Sr2CaO2F2 (I4/mmm), (001) surface, from the bulk band edges by ML-hybrid DFT (HSE06) → E_vac − E_VBM 4.77 eV
RaAgAuGeS4 (P2_12_12, No. 18), Sr atom occupying an Au lattice site (Sr_Au), in the growth that favours it most by ML-r2SCAN with HSE06 band edges (remark: further charges may be stable) → formation energy for E_F in the middle of the band gap 1.75 eV